Output of a DFT surrogate for known or invented materials

crystal  space group  functional  ΔHf [eV per atom]
Al2Pt7Sr3  No. 166  ML-r²SCAN  -1.02
GaBaAsO  No. 186  ML-r²SCAN  -1.73